Calculated results with some random noise added

[approximate HSE06 hybrid DFT] monoclinic ZrO2 [P21/c], C on O's site next to a vacancy of O (remark: C_O–v_O(+8) is lower with its parts further apart; the host may rearrange around C_O–v_O(+8); C_O–v_O(+8) may not be converged; C_O–v_O(+6) may not be converged): charge-state transition level (+8/+6) referenced to the VBM = 1.5 eV
[approximate HSE06 hybrid DFT] alpha-Al2O3 [R-3c], C on O's site next to Ga on Al's site: charge-state transition level (+3/+2) referenced to the VBM = 1.56 eV
[approximate HSE06 hybrid DFT] cubic Sc2O3 [Ia-3], Al on Sc's site next to a vacancy of Sc (remark: the host may rearrange around Al_Sc–v_Sc(+2); the host may rearrange around Al_Sc–v_Sc(+1)): charge-state transition level (+2/+1) referenced to the VBM = 0.92 eV
[approximate HSE06 hybrid DFT] wurtzite GaN [P63mc], C on N's site next to F on N's site: charge-state transition level (+2/+1) referenced to the VBM = -0.37 eV